1. TaPt/HfSiO4: ML-r2SCAN (remark: a learned potential made the glass) unrelaxed interfacial separation energy per unit area 1.6 J/m2
2. LiPO3NH3 in No. 1, at 300 kelvin: ML-r2SCAN lattice thermal conductivity κ_pure of isotopically pure material 4 W/m-K